Values estimated by a neural network for known or invented materials (not simulated directly).

Task: estimate the ML-DFT-HSE06 result for the (11-20) surface of RaSiO3 (space group P63/mmc) (from the bulk band edges).
Answer: ionization potential 6.32 eV